Approximate values from a learned model for known or invented materials.

1. Ba$_3$PbO$_4$ (Imm2): ML-DFT-HSE06 predicted bandgap energy 2.77 eV
2. Cu$_9$O$_8$(OBr)F (Pnma): ML-HSE06+D3 predicted bandgap energy 0.94 eV
3. HfSr3C2H2 (Cm): ML-DFT-HSE06 predicted bandgap energy 1.56 eV
4. Sr5P2OS (Cmc21): ML-DFT-HSE06 predicted bandgap energy 1.79 eV
5. La2BiTaO7 (Cmcm): ML-DFT-HSE06 predicted bandgap energy 3.79 eV
6. KNa$_4$SnSb$_3$ (P2$_1$/c): an ML model of an optimally tuned hybrid with spin-orbit coupling predicted bandgap energy 1.13 eV
7. InSb$_2$Se (C2/m): ML-DFT-HSE06 predicted bandgap energy 0.00 eV
8. TlTi$_4$ (R$\bar{3}$m): ML-HSE06+D3 predicted bandgap energy 0.00 eV
9. MgGaCrO$_4$ (Imma): ML-DFT-HSE06 predicted bandgap energy 4.73 eV
10. Ni$_3$Mn$_2$O$_7$ (Cmc2$_1$): ML-DFT-HSE06 predicted bandgap energy 2.13 eV
11. MgInPS (R3m): ML-HSE06+D3 predicted bandgap energy 2.11 eV
12. Li$_2$GeN$_2$ (P2$_1$/c): ML-DFT-HSE06 predicted bandgap energy 4.07 eV
13. CaGe3Bi2S7 (P-1): ML-DFT-HSE06 predicted bandgap energy 1.52 eV
14. RbCa3Tl6Cu2Br15 (Pm): ML-DFT-HSE06 predicted bandgap energy 3.50 eV
15. TiSeI$_2$ (P$\bar{1}$): ML-DFT-HSE06 predicted bandgap energy 1.15 eV
16. ordered Ta$_{0.75}$Nb$_{0.25}$Al$_{0.75}$In$_{0.25}$O$_4$ (P1): ML-DFT-HSE06 predicted bandgap energy 4.49 eV
17. CdAl$_4$As$_3$SbSe (R3m): ML-DFT-HSE06 predicted bandgap energy 1.30 eV
18. Sr$_7$MgTa$_{32}$O$_{88}$ (P312): ML-DFT-HSE06 predicted bandgap energy 5.09 eV
19. Fr$_2$Te$_3$S$_4$ (Fmmm): ML-DFT-HSE06 predicted bandgap energy 1.87 eV
20. BaSi$_6$ON$_8$ (Cm): ML-DFT-HSE06 predicted bandgap energy 5.54 eV
21. BiAgTeSe (R3m): ML-DFT-HSE06 predicted bandgap energy 0.85 eV
22. Pb2V5O12 (P2/c): ML-DFT-HSE06 predicted bandgap energy 2.80 eV
23. Y$_3$Mg$_2$Sb$_3$O$_{14}$ (R$\bar{3}$m): ML-DFT-HSE06 predicted bandgap energy 4.68 eV
24. Zr12Al3Sb (Pmmm): ML-DFT-HSE06 predicted bandgap energy 0.00 eV
25. KIn$_2$PTe$_2$ (P$\bar{4}$m2): ML-DFT-HSE06 predicted bandgap energy 1.17 eV
26. C$_{15}$H$_{12}$CaMo$_4$O$_4$ (P$\bar{1}$): ML-DFT-HSE06 predicted bandgap energy 2.24 eV
27. Ge(TeO$_3$)$_2$ (P2$_1$/c): an ML model of an optimally tuned hybrid with spin-orbit coupling predicted bandgap energy 6.34 eV
28. Ag6BiCl8 (Fm-3m): ML-DFT-HSE06 predicted bandgap energy 0.00 eV
29. Bi$_2$Ga$_4$O$_9$ (P2$_1$2$_1$2): ML-DFT-HSE06 predicted bandgap energy 4.20 eV
30. CaTaSbO$_6$ (P312): ML-DFT-HSE06 predicted bandgap energy 4.75 eV
31. Tl4PaSe4 (C2/m): ML-DFT-HSE06 predicted bandgap energy 1.57 eV
32. La$_5$ErSc$_3$Al$_6$HfO$_{23}$N (C2): ML-DFT-HSE06 (remark: 4f levels left out) predicted bandgap energy 4.07 eV